Surrogate-model predictions for known or invented materials (not simulated directly):

We ran ML-r2SCAN on Ba3InTa4O12 (space group Im-3m) and found that its bulk modulus is 200 GPa. When Sr3Ni4In4 (space group I-43m) is calculated with ML-LDA, the formation energy is -0.31 eV per atom.